# Values estimated by a neural network for possibly hypothetical materials

ML-r²SCAN+rVV10 with HSE06 band edges gives the Ag(001)/4H-structured SiC(11−20) interface an n-type barrier height of 1.52 eV.
ML-r²SCAN+rVV10 with HSE06 band edges predicts that the single-layer PbI2/RhTe2 interface (remark: this method failed a lab check) has an n-type barrier height of 0.78 eV.
ML-r²SCAN with HSE06 band edges gives the ZnO(10-10)–VN interface (remark: this method failed a lab check) an n-type barrier height of -0.07 eV.
ML-r²SCAN with HSE06 band edges gives a Ba_K center in monoclinic K4As2O7 (C2/c) (remark: further charges may be stable) a charge-state transition level (−/0) referenced to the VBM of 4.54 eV.